# Estimates from a network trained on simulations for known or invented materials

With ML-r²SCAN, we obtain for CaLaO(O2)F [Cm] a hole mass of 3.3 m_e. Calculations on a neutral Ru vacancy (VRu) in RuPtZn6 [Fm-3m] (Ru-rich conditions) with ML-r²SCAN yield a defect formation energy of 0.86 eV. With ML-r2SCAN+rVV10, we obtain for C24H26Ba2P4O10 [P-1] a mean electron mass of 5.1 m_e. With ML-r²SCAN, we obtain for Li2AgRhF8 [R3m] an estimated band gap of 0.11 eV. Calculations on CuRuTe [P4/nmm] with ML-r²SCAN yield an estimated band gap of 0.00 eV. Calculations on amorphous Cu70W16Ni9Bi5 with ML-r²SCAN (remark: a learned potential made the glass) yield a formation energy of 0.27 eV/atom. Calculations on the (1 0 0) surface of ordered Ba0.8Sr0.2Br2 [I4/m] (from the bulk band edges) with ML-r²SCAN yield an ionization energy of 6.84 eV. Calculations on Ga4SbAs2P [Pmn21] with ML-r2SCAN+rVV10 yield a bulk modulus of 72 GPa. Calculations on (La2O3)0.626(WO3)0.374 glass with ML-r2SCAN+rVV10 (remark: a learned potential made the glass) yield a formation energy of -3.36 eV/atom. With ML-r²SCAN, we obtain for Cu5Ga2Al3O10 [R-3m] a mean electron mass of 0.71 m_e. With ML-r²SCAN, we obtain for V6AlAs [Pm-3] a bulk modulus of 185 GPa. With ML-r²SCAN, we obtain for TmLuBeNi4Ru [P63/mmc] a bulk modulus of 152 GPa. With an ML model of a dielectric-dependent hybrid + spin-orbit coupling, we obtain for β-Ga2O3/β-Al0.25Ga1.75O3, strained to β-Al0.5In0.5GaO3 (010) (remark: this method failed a lab check) a hole barrier from the first layer into the second of -0.03 eV. Calculations on CuInAs2Se6 [P-31c] with ML-r2SCAN and r2SCAN+rVV10 yield an electronic permittivity of 10.4. With ML-r2SCAN, quasi-harmonic to first order, we obtain for manganese monosilicide [P213] a mean linear thermal expansion at 300 K by r2SCAN of 9.7 10⁻⁶/K. With ML-r²SCAN, we obtain for Ba4Sr2Nb6O21 [P21] an estimated band gap of 2.81 eV.